Output of a DFT surrogate for known or invented materials (not calculations)

ZnZrN (Pbcm) by ML-HSE → estimated Eg 0.00 eV
AgZnO (Immm), Al on Zn's site by ML-r2SCAN with HSE06 band edges (remark: further charges may be stable) → (+/0) charge transition level above the VBM 0.68 eV
C6H4BrNO3 (P21/c) by ML-r²SCAN → me* 5.8 m_0
amorphous Ga61Sc27Al12 oxide by ML-r²SCAN (remark: a learned potential made the glass) → ΔEf -2.70 eV per atom
CsTlP2S6 (Imm2) by ML-vdW-DF-cx → E_form -0.53 eV per atom
Er2RuIr (P4/mmm, No. 123), Ir–Ru exchange defect, charge: 0 by ML-r²SCAN → energy required to interchange two atoms on nearby lattice sites -0.03 eV
SrY2S4 (Pnma, No. 62), bromine dopant on a sulfur site by ML-r2SCAN with HSE06 band edges (remark: further charges may be stable) → (+/0) charge transition level above the VBM 2.65 eV
Ga3In2Se (Cmm2, No. 35) by ML-r2SCAN+rVV10 → elastic shear modulus 17.7 GPa